Predictions of a model fitted to DFT for possibly hypothetical materials (not calculations):

compound & symmetry & method & direct absorption coefficient at 589 nm [per μm] \\
\hline
Cs2KReO4 & I-4 & ML-r2SCAN shifted to the HSE06 gap & 0.0 \\